ML estimates for known or invented materials (not simulated directly)

Calculations on Sn(100) in contact with WO3(010) with ML-r²SCAN+rVV10 with HSE06 band edges yield an n-type Schottky barrier height of 0.0 eV.